Estimates, from a fitted model

# ML-estimated fundamental band gap [eV]; ML-estimated Debye temperature [K]
Li0.8Rb0.2F (#221) = 11.62 464
SnTi0.04V3.96S8 = 0.22 352
Sb0.24GaAs0.76 = 0.92 319
La1.99Sr0.01O2S = 4.55 363
Li4.45Al0.55TeO6 = 4.92 606
KMgGa0.25Bi0.75 (#129) = 0.12 216
LiNbGd0.003Fe0.0046Se3 = 0.79 219
Ag1 Mn1 S8 Sc4 = 1.93 314